Rough figures, taken from calculations and perturbed at random.

In the case of the N(i)–S(O) pair in monoclinic HfO2 (remark: S_O–N_i(0) can rearrange into a lower defect; S_O–N_i(-1) can rearrange into a lower defect; S_O–N_i can rearrange into a lower defect; a level of S_O–N_i may be missing), the metastable E_CBM - E(0/-1) from approximate hybrid DFT (HSE06) is 2.97 eV.
Evaluating the metastable E_CBM - E(+2/+1) for the N(O)–Al(Ge) pair in rutile GeO2 (P4_2/mnm) with approximate hybrid DFT (HSE06) gives about 2.83 eV.
With the approximate hybrid DFT (HSE06) functional, the metastable E_CBM - E(+4/+3) for the N(O) defect in monoclinic ZrO2 (P2_1/c) works out to 3.79 eV.
Within the approximate hybrid DFT (HSE06) approximation, the metastable E_CBM - E(-1/-2) for interstitial O next to interstitial O in monoclinic HfO2 (P21/c) takes the value about 3.73 eV.
The metastable E_CBM - E(0/-1) that approximate hybrid DFT (HSE06) assigns to the Vac(O)–Zn(Ga) pair in InGaZnO4 (P2/m, an ordered alloy) is 0.70 eV.
For Al on Y's site next to Si on Y's site in cubic Y2O3 (Ia-3), we find the approximate hybrid DFT (HSE06) metastable E_CBM - E(+1/0) to be 0.7 eV.
The approximate hybrid DFT (HSE06) metastable E_CBM - E(0/-1) for the Si(N)–Si(N) pair in β-Si3N4 is 0.4 eV.
In this work, the metastable E_CBM - E(-2/-3) for the Vac(Ga)–Ca(Ga) pair in GaN (remark: Ca_Ga–v_Ga can rearrange into a lower defect) at the approximate hybrid DFT (HSE06) level is about 1.51 eV.
As for C on N's site next to P on Si's site in Si2N2O (Cmc21), the metastable E_CBM - E(-1/-2) with approximate hybrid DFT (HSE06) comes out at 1.29 eV.
In the approximate hybrid DFT (HSE06) description of the Vac(Zn)–Vac(S) pair in cubic ZnS, the metastable E_CBM - E(0/-1) is about 0.7 eV.
For the Si(N)–Al(Si) pair in β-Si3N4 (remark: Al_Si–Si_N(+4) may not be converged), we find the approximate hybrid DFT (HSE06) metastable E_CBM - E(+4/+3) to be 5.32 eV.
Turning to the Vac(Y)–Al(Y) pair in cubic Y2O3 (Ia-3), the approximate hybrid DFT (HSE06) metastable E_CBM - E(-2/-3) amounts to about 3.72 eV.
The predicted metastable E_CBM - E(+1/0) for the In(Cd)–Cl(Te) pair in CdTe, using approximate hybrid DFT (HSE06), is about 0.87 eV.
The approximate hybrid DFT (HSE06) number for the metastable E_CBM - E(-1/-2) of N on O's site next to N on O's site in monoclinic HfO2 (P21/c) is about 3.79 eV.
Turning to the Vac(O)–C(O) pair in bixbyite In2O3 (Ia-3) (remark: C_O–v_O(+8) may not be converged; the host may rearrange around C_O–v_O(+8)), the approximate hybrid DFT (HSE06) metastable E_CBM - E(+8/+7) amounts to 1.0 eV.
